Estimates, from a fitted model

# ML-estimated lattice contribution to the thermal conductivity [W/mK]; ML-estimated Debye characteristic temperature [K]
In2TeSe2 = 0.90, 156
Zn0.85Cd0.15AgSb = 0.79, 191
CrP0.21Sb0.79 = 5.1, 339
HfSbFe = 6.4, 291
LuAuIn = 3.57, 213
CeAg4As3 = 0.95, 208
Zr2S2P = 8.6, 314
LaGeBi3Te7 = 0.51, 159
Zn0.2Cd0.8SnAs2 = 4.75, 238
Nd0.85Fe3.8Co0.2Sb12 = 1.20, 298
Tm0.9Tb0.1 = 3.20, 187
Ta0.81CoSb0.9P0.1 = 2.97, 342
Yb0.94Ru4Sb11.4665Sn0.6035 = 1.43, 260
Ga2.82Fe6P0.18 = 4.26, 392
As12.08Ca0.98Fe3.24Os0.76 = 3.40, 396
MgAg2SnSe4 = 0.448, 179
RbScCdTe3 [Cmcm] = 0.90, 157
GeMnTe3 = 1.22, 177
MgZn2P2 = 2.75, 388
Pr4PdHg [F-43m] = 1.03, 156
Mg3In3Al10Ag6 = 2.33, 291
ScMn [Pm-3m] = 17.5, 379
AgBTe2 = 1.64, 193
MgAgP [Pnma] = 1.67, 325
Hf2BiTlS7 = 1.27, 192
CuTe2Mo = 2.30, 181
NdNi4B0.8C0.2 = 5.7, 390
Cu2Sn0.15HgGe0.85S4 = 1.16, 263
BaCa2As2 = 2.60, 247
Ti3Ga5 = 7.0, 434
La0.445Gd0.445Fe4Sb12.02 = 1.31, 298
CePd1.72As1.9Ge0.1 = 2.18, 250